- Si0.875Ge0.125/Si0.875Sn0.125 on Si(110): ML-HSE06 + spin-orbit coupling (remark: this method failed a lab check) electron barrier from the first layer into the second -0.25 eV
- Ge/In0.1875Al0.375Ga0.4375As heterostructure on a (001) GaAs substrate: ML-HSE06 + spin-orbit coupling (remark: this method failed a lab check) electron barrier from the first layer into the second 0.16 eV
- In0.25Ga0.75Sb/In0.6875Al0.3125As on InP(001): ML-HSE06 + spin-orbit coupling (remark: this method failed a lab check) electron barrier from the first layer into the second -0.46 eV
- In0.1875Al0.6875Ga0.125N/InxAl1−xN (x = 0.25) heterostructure on a (0001) AlN substrate: ML-HSE06 + spin-orbit coupling (remark: this method failed a lab check) electron barrier from the first layer into the second -0.19 eV